ML-r2SCAN predicts that tetragonal Ta3VRu2 (P4/mmm) has a volume per atom of 15.6 Å^3/atom.